Machine-learning estimates, not calculations

estimated HSE gives the nitrogen-iron pair (N$_{O}$–Fe$_{i}$) in m-HfO$_{2}$ a binding energy E$_{b}$ for (N$_{O}$-Fe$_{i}$)$^{+2}$ formed from N$_{O}^{-1}$ + Fe$_{i}^{+3}$ (positive means attraction) of 1.73 eV.

surrogate HSE predicts that the boron-fluorine pair (B$_{Si}$–F$_{i}$) in 4H-SiC (remark: shallow levels aren't counted) has a (-2/0) thermodynamic transition level above the valence band edge of 2.16 eV.

ML-HSE predicts that the arsenic-tin pair (As$_{Zn}$–Sn$_{Ga}$) in InGaZnO$_{4}$ (space group P2/m) (compositionally ordered alloy) has a binding energy E$_{b}$ for Fermi level at the valence band maximum (positive means attraction) of -1 eV.

surrogate HSE gives the tantalum-nickel pair (Ta$_{Mo}$–Ni$_{i}$) in 2H-MoS$_{2}$ (space group P6$_{3}$/mmc) a binding energy E$_{b}$ for (Ta$_{Mo}$-Ni$_{i}$)$^{-1}$ formed from Ta$_{Mo}^{-1}$ + Ni$_{i}^{0}$ (positive means attraction) of 0.1 eV.

estimated HSE gives the fluorine-zirconium pair (F$_{N}$–Zr$_{Ga}$) in wurtzite GaN a binding energy E$_{b}$ for (F$_{N}$-Zr$_{Ga}$)$^{+3}$ formed from F$_{N}^{+2}$ + Zr$_{Ga}^{+1}$ (positive means attraction) of -1.03 eV.

estimated HSE predicts that the carbon-copper pair (C$_{O}$–Cu$_{i}$) in sapphire (Al$_{2}$O$_{3}$) has a binding energy E$_{b}$ for Fermi level at the conduction band minimum (positive means attraction) of 0.75 eV.

ML-estimated HSE gives the magnesium-titanium pair (Mg$_{Hf}$–Ti$_{Zr}$) in HfZrO$_{4}$ (space group Pc) (compositionally ordered alloy) a binding energy E$_{b}$ for neutral pair from neutral constituents (positive means attraction) of 0.4 eV.

ML-estimated HSE predicts that C on O's site next to interstitial Fe in bixbyite In2O3 (space group Ia-3) has a binding energy E$_{b}$ for (C$_{O}$-Fe$_{i}$)$^{+8}$ formed from C$_{O}^{+6}$ + Fe$_{i}^{+2}$ (positive means attraction) of -2.88 eV.

ML-predicted HSE gives the nitrogen-phosphorus pair (N$_{O}$–P$_{O}$) in alpha-quartz SiO$_{2}$ a binding energy E$_{b}$ for (N$_{O}$-P$_{O}$)$^{+3}$ formed from N$_{O}^{+1}$ + P$_{O}^{+2}$ (positive means attraction) of 2.66 eV.

ML-estimated HSE gives the niobium-vacancy pair (Nb$_{Ga}$–v$_{As}$) in zinc-blende GaAs a binding energy E$_{b}$ for Fermi level at the conduction band minimum (positive means attraction) of 1.05 eV.

estimated HSE predicts that the beryllium-scandium pair (Be$_{Ga}$–Sc$_{Ga}$) in β-Ga$_{2}$O$_{3}$ has a binding energy E$_{b}$ for (Be$_{Ga}$-Sc$_{Ga}$)$^{-1}$ formed from Be$_{Ga}^{-1}$ + Sc$_{Ga}^{0}$ (positive means attraction) of 0.11 eV.

ML-estimated HSE gives the lanthanum-silicon pair (La$_{W}$–Si$_{W}$) in 2H-WSe$_{2}$ a binding energy E$_{b}$ for (La$_{W}$-Si$_{W}$)$^{-2}$ formed from La$_{W}^{-1}$ + Si$_{W}^{-1}$ (positive means attraction) of 0.33 eV.